Estimates, from a fitted model

# ML-estimated out-of-plane lattice constant [Å]
BaHo<sub>2</sub>Cr<sub>2</sub>S<sub>7</sub> (#139) = 14.62
Sn<sub>2</sub>(CO<sub>2</sub>)<sub>3</sub> (#167) = 10.30
P4/nmm RbMnSb0.02As0.98 = 8.64
Mg<sub>2.99</sub>Y<sub>0.01</sub>Sb<sub>1.56</sub>Bi<sub>0.44</sub> (#164) = 7.48
GdMn<sub>2</sub>Sn<sub>2</sub> (#139) = 11.61
P63/mmc K3W2Cl3O6 = 10.91
Tl<sub>2</sub>Ni (#140) = 5.56
P3m1 AlHSnSr = 4.800